{"formula": "Sm₅Bi₅Te₂Se₂ (001)", "sg": "Pmma", "xc": "ML-r2SCAN meta-GGA", "surface energy σ [J/m^2]": 0.4}
{"formula": "Hf₃FeN (hafnium iron nitride)", "sg": "Cmcm", "case": "(201) facet", "xc": "ML-r2SCAN meta-GGA", "surface energy σ [J/m^2]": 2.1}
{"formula": "Ac₃LaZr₂N₆ (actinium lanthanum zirconium nitride)", "sg": "Immm", "case": "(010) facet", "xc": "ML-r2SCAN meta-GGA", "surface energy σ [J/m^2]": 0.8}
{"formula": "Ti₆SiB₁₁ (112̄2)", "sg": "P6̄2m", "xc": "ML-r2SCAN meta-GGA", "surface energy σ [J/m^2]": 2.9}
{"formula": "Ti₆Ru₆CGa (110)", "sg": "I4/mmm", "xc": "ML-r2SCAN meta-GGA", "surface energy σ [J/m^2]": 2.7}
{"formula": "SrK₂GeTe₄ (001)", "sg": "I222", "xc": "ML-r2SCAN meta-GGA", "surface energy σ [J/m^2]": 0.2}
{"formula": "Ni₃Ru₄Ge (nickel ruthenium germanide)", "sg": "R3̄m", "case": "(011̄5) facet", "xc": "ML-r2SCAN meta-GGA", "surface energy σ [J/m^2]": 2.1}
{"formula": "V-Mn compound VMn₂", "sg": "I4/mmm", "case": "(101) facet", "xc": "ML-r2SCAN meta-GGA", "surface energy σ [J/m^2]": 2.2}
{"formula": "CeY2Pd2", "sg": "C2/c", "case": "(11-2) surface", "xc": "ML-r2SCAN meta-GGA", "surface energy σ [J/m^2]": 1.0}
{"formula": "Nb-Pt-Sn compound Nb₃PtSn", "sg": "Pnma", "case": "(010) facet", "xc": "ML-r2SCAN+rVV10", "surface energy σ [J/m^2]": 2.1}
{"formula": "Sr₆Hf₂YO₉ (strontium hafnium yttrium oxide)", "sg": "P3̄1m", "case": "(21̄1̄2) facet", "xc": "ML-r2SCAN+rVV10", "surface energy σ [J/m^2]": 0.8}
{"formula": "Zn-Ir-Au compound Zn₆IrAu", "sg": "Pm3̄", "case": "(100) facet", "xc": "ML-r2SCAN meta-GGA", "surface energy σ [J/m^2]": 1.1}
{"formula": "Sc-Mg-Pt-Ga compound ScMgPt₄Ga₂", "sg": "P4/mmm", "case": "(001) facet", "xc": "ML-r2SCAN meta-GGA", "surface energy σ [J/m^2]": 1.5}
{"formula": "ordered Cs₀.₁₂₅K₀.₈₇₅NaMnO₂ (201̄)", "sg": "C2/m", "xc": "ML-r2SCAN+U", "surface energy σ [J/m^2]": 0.5}
{"formula": "Zn-Fe-Ni-Pt compound ZnFe₄Ni₂Pt", "sg": "P6₃mc", "case": "(112̄0) facet", "xc": "ML-r2SCAN meta-GGA", "surface energy σ [J/m^2]": 2.0}
{"formula": "Ta7MnFe8As7Te", "sg": "F-43m", "case": "(331) surface", "xc": "ML-r2SCAN meta-GGA", "surface energy σ [J/m^2]": 2.0}
{"formula": "TlTiHf2N2", "sg": "P63/mmc", "case": "(20-23) surface", "xc": "ML-DFT-LDA", "surface energy σ [J/m^2]": 1.9}
{"formula": "Ba3SrCu2F12", "sg": "P-1", "case": "(103) surface", "xc": "ML-r2SCAN meta-GGA", "surface energy σ [J/m^2]": 0.4}
{"formula": "Mg₃BeS₄ (magnesium beryllium sulfide)", "sg": "P4̄3m", "case": "(221) facet", "xc": "ML-r2SCAN meta-GGA", "surface energy σ [J/m^2]": 0.8}
{"formula": "Ba₈Sr₇MgTi₁₆O₄₈ (110)", "sg": "I4mm", "xc": "ML-r2SCAN meta-GGA", "surface energy σ [J/m^2]": 1.2}
{"formula": "NiSn3", "sg": "P63/mmc", "case": "(10-10) surface", "xc": "ML-r2SCAN+rVV10", "surface energy σ [J/m^2]": 0.6}
{"formula": "Sc-V-Pt-Sn compound ScVPt₂Sn₂", "sg": "Pmn2₁", "case": "(010) facet", "xc": "ML-r2SCAN meta-GGA", "surface energy σ [J/m^2]": 1.6}
{"formula": "Pb-Rh compound PbRh₃", "sg": "P4̄m2", "case": "(101) facet", "xc": "ML-r2SCAN meta-GGA", "surface energy σ [J/m^2]": 1.4}
{"formula": "Sr₂PbO (strontium lead oxide)", "sg": "Cmcm", "case": "(150) facet", "xc": "ML-r2SCAN meta-GGA", "surface energy σ [J/m^2]": 0.5}